A fitted model's guesses:

Formula; Symmetry; Case; Method; Remark; Result
tetragonal SrCr8Ag4; I4/mmm; -; ML-DFT (r2SCAN); -; plasma frequency 2.2 eV
tetragonal KNa2NbS4; I-42m; at 300 K; ML-r2SCAN+rVV10; -; isotopically pure lattice thermal conductivity 0.7 W/(m K)
stack with a mixed oxide of lithium (75%) and europium (25%) between amorphous SiO2 and amorphous HfO2; -; -; ML-DFT (r2SCAN); "a learned potential made the glass; this method failed a lab check; the HfO2 is largely crystalline"; threshold shift -0.77 V
LiFeGeO4; C2221; -; ML-r2SCAN+U; -; bulk modulus 56 GPa
orthorhombic Ac12Sm3ThN25; Pmm2; -; ML-hybrid DFT (HSE06); 4f levels left out; predicted band gap 0.5 eV
trigonal Ba2Lu2Se5; P-3m1; -; ML-hybrid DFT (HSE06); -; predicted band gap 2.2 eV
Pd(001)/Al2O3(11−20) (corundum structure) interface; -; -; ML-r2SCAN+rVV10 with HSE06 band edges; -; electron barrier 3.8 eV
a-As44Te10Se46; -; -; ML-r2SCAN with HSE06's shift; "a learned potential made the glass; this method failed a lab check"; predicted Tauc gap 1.3 eV